Rough figures, taken from calculations and perturbed at random

β-Ga2O3, single N atom replacing O next to the Fe-on-Ga substitution; approximate HSE06; neutral-state association energy: -0.32 eV
diamond (C), Sn on the C site next to interstitial C; approximate HSE06 (remark: Sn_C–C_i(0) may not be converged); defect-pair binding energy for Sn_C(0) + C_i(0) → Sn_C–C_i(0): 1.94 eV
wurtzite GaN, C_N-Li_i pair; approximate HSE06; binding energy (positive if they attract) (C_N(-1) + Li_i(+1) → C_N–Li_i(0)): 0.84 eV
baddeleyite-type HfO2, nearest-neighbor pair of strontium on the hafnium site and niobium replacing a hafnium atom; approximate HSE06; equilibrium binding energy at mid-gap: 0.49 eV
4H-SiC, nearest-neighbor pair of interstitial C and substitutional As on the Si sublattice; approximate HSE06; binding energy (positive if they attract) (As_Si(+1) + C_i(+2) → As_Si–C_i(+3)): -1.7 eV
wurtzite AlN, one S atom in place of a host N atom immediately neighbouring Ti on the Al sublattice; approximate HSE06; binding energy (positive if they attract) (S_N(+1) + Ti_Al(-1) → S_N–Ti_Al(0)): 1.4 eV
HfZrO4 in Pc, nearest-neighbor pair of a Si_Hf substitution and a La_Zr substitution, an ordered alloy; approximate HSE06 (remark: the host may rearrange around La_Zr–Si_Hf(+1)); complex binding energy for total charge +1: 0.63 eV
α-Al2O3, N occupying one O site adjacent to C occupying one Al site; approximate HSE06; binding energy (positive if they attract) (C_Al(-1) + N_O(-1) → C_Al–N_O(-2)): 1.95 eV
rock-salt MgO, Ga_Mg-N_O pair; approximate HSE06; complex binding energy with E_F at mid-gap: 1.23 eV
α-quartz SiO2, first-neighbour pair formed by substitutional Hf on the Si site and Zr at a site normally held by Si; approximate HSE06; fixed-charge binding energy (q = -1): 0.23 eV
hafnon (HfSiO4), interstitial H next to interstitial H; approximate HSE06; binding energy of the 0 complex: 1.43 eV
monoclinic ZrO2 in P21/c, nearest-neighbour configuration of one Al atom in place of a host Zr atom and Ca at a site normally held by Zr; approximate HSE06 (remark: the host may rearrange around Al_Zr–Ca_Zr(-1); the host may rearrange around Ca_Zr(0)); binding energy (positive if they attract) (Al_Zr(-1) + Ca_Zr(0) → Al_Zr–Ca_Zr(-1)): 1.31 eV
zinc-blende GaAs, substitutional boron on the gallium sublattice paired with a selenium atom occupying an arsenic site; approximate HSE06; binding energy (positive if they attract) (Fermi level at the valence band's top): -0.66 eV
cuprite (Cu2O), complex of Cl on the O site and a Na_Cu substitution; approximate HSE06; binding energy with the Fermi level at the valence band's top: 0.11 eV
wurtzite ZnO in P63mc, Zn monovacancy with one In atom in place of a host Zn atom as its nearest neighbour; approximate HSE06; binding energy (Fermi level at the conduction band's bottom): 1.5 eV
rhombohedral LaAlO3 in R-3c, nearest-neighbour configuration of N at a site normally held by O and a vacancy on the Al sublattice; approximate HSE06; neutral binding energy: 3.91 eV